Estimates, from a fitted model

# ML-estimated modulus of compression [gigapascals]; ML-estimated linear thermal expansion coefficient [10⁻⁶ K⁻¹]; ML-estimated Debye temperature Θ_D [K]; ML-estimated formation enthalpy [eV/at.]
Ti0.05Fe0.95Te: 31.8, 16.8, 192, -0.17
CRu2: 309, 7.7, 477, 0.14
Al7AuC3N4: 175, 4.7, 642, -0.9
FeO10Os2: 26.5, 17.2, 228, -1.1
Ba0.42Pt4Sb5.6Sn6.4: 98, 11.9, 231, -0.47
BaGd2O7Rh2: 147, 9.6, 376, -2.6
Ta0.72Nb0.28S2: 56, 11.0, 258, -1.2
AlH6K3: 22.1, 24.8, 378, -0.32
Si0.8Ge0.2C: 218, 2.8, 996, -0.29
Na2La6Si6N2O25: 104, 10.0, 458, -3.1
AlCoNiRe: 228, 10.0, 340, -0.27
Hf3N2: 223, 6.7, 391, -1.6
La0.1Pr0.9: 28.9, 10.5, 147, -0.07
Sr0.75Er0.25 [Fm-3m]: 15.9, 22.3, 140, 0.04
EuNi10N6: 201, 11.6, 411, -0.20
HfIn2O5: 181, 8.1, 421, -2.6
Co6Se: 149, 11.8, 375, -0.05
Ca7Co6O16: 139, 12.5, 413, -2.2
Cs2WO4 [C2/m]: 22.9, 28.8, 153, -2.4
Cs0.01K0.99F [Pm-3m]: 31.7, 33.5, 328, -3.0
Ir0.95Ga0.05O2: 299, 4.7, 430, -0.9
Ga2Mo2O: 143, 10.9, 360, -0.71
Ni0.8Cu0.2Al2O4: 204, 7.3, 690, -2.8
CeZn4Ga12: 73, 17.3, 303, -0.21
KIn(SiO3)2: 86, 8.7, 505, -2.7
PdTa3: 231, 6.9, 267, -0.19
H7In9N7: 44.7, 14.5, 282, -0.05
Ge4Ir2O: 163, 9.1, 278, -0.57
P2Ru2Tm: 159, 10.7, 365, -1.1
CaMn4Sb12: 57, 15.9, 243, -0.23
Pd5Yb: 148, 11.3, 259, -0.45
Pr0.2Nd1.8TlSn2: 58, 15.7, 190, -0.75